# Values estimated by a neural network (not first-principles results)

We ran ML-r²SCAN+rVV10 on tetragonal C24H28InN8S4Sm (I-4) and found that its electron effective mass m* is 5.0 m₀.
When orthorhombic GaVSiO5 (Pnma) is calculated with ML-r2SCAN, the electron effective mass m* is 13.8 m₀.
When rhombohedral CsLiHg2Cl6 (R-3) is calculated with ML-r²SCAN+rVV10, the electron effective mass m* is 0.63 m₀.
We ran ML-r²SCAN+U on Cs2RaCe2Cr2O9 (C2) and found that its electron effective mass m* is 40 m₀.
When Sr3La2ZnBr2O6 (P1) is calculated with ML-r²SCAN+rVV10, the electron effective mass m* is 0.58 m₀.
We ran ML-r2SCAN on Ca2Sc2O5 (Ima2) and found that its electron effective mass m* is 1.12 m₀.
When monoclinic CrTaO4 (P21/c) is calculated with ML-r²SCAN+U, the electron effective mass m* is 1.00 m₀.
When tetragonal LiAg4F5 (I4/m) is calculated with ML-r2SCAN, the electron effective mass m* is 0.51 m₀.